All values below are estimates from a machine-learned model of what the named method would give, not calculations or measurements. Some random noise has been added.

According to estimated HSE06, the pair binding energy (neutral charge states, negative if unbound) for the Pd adatom and an added Al atom on top of the layer in adjacent positions in the monolayer MoSe2 lattice equals about 2.0 eV.
The estimated HSE06 value of the defect-pair binding energy for one Ag atom in place of a host Ga atom and the Hf_i defect on neighbouring sites in InGaZnO4 (P2/m) (remark: all defects neutral) is about 5.0 eV.
The estimated HSE06 value of the binding energy (neutral pair relative to its separate neutral parts, positive if bound) for a single S atom replacing O next to a single S atom replacing O in wurtzite BeO is -0.49 eV.
At the estimated HSE06 level, the binding energy (separated minus paired, all defects neutral) for LaAlO3 (R-3c) containing C at an interstitial site and one Ca atom in place of a host Al atom as nearest neighbours is 1.5 eV.
The short answer is that the estimated HSE06 pair binding energy for the 1NN complex of the Ta interstitial with one S atom in an interstitial position in cuprite Cu2O (remark: all defects neutral) is about 3.1 eV.
In estimated HSE06, the pairwise binding energy associated with La substituting for Ga paired with vanadium at an interstitial site at nearest-neighbour distance in wurtzite GaN (remark: all defects neutral) is about 1.4 eV.
Q: What is the estimated HSE06 pairing energy (isolated neutral defects minus neutral pair, positive if bound) for diamond with Y at a site normally held by C sitting right next to substitutional Br? A: 6.20 eV.
With estimated HSE06, the neutral-pair binding energy (positive when the pair is more stable than its separate neutral parts) for Be at a site normally held by Mg next to H on the O sublattice in rock-salt MgO is 0.8 eV.
For a defect pair in SnO2 (P42/mnm) with Sc at a site normally held by Sn next to Nb at a site normally held by Sn, we find the estimated HSE06 binding energy (neutral pair relative to its separate neutral parts, positive if bound) to be about 3.1 eV.
At the estimated HSE06 level, the pairing energy (isolated neutral defects minus neutral pair, positive if bound) for the nearest-neighbour pair of the vanadium interstitial and F at an interstitial site in monoclinic ZrO2 is 4.3 eV.
The estimated HSE06 prediction for the neutral-pair binding energy of a defect pair in bixbyite In2O3 with one C atom in place of a host In atom next to substitutional Se on the O site is 0.5 eV.
For the nearest-neighbour pair of the H_O substitutional defect and P on the N sublattice in orthorhombic Si2N2O (remark: all defects neutral), estimated HSE06 gives the defect-pair binding energy as 0.6 eV.
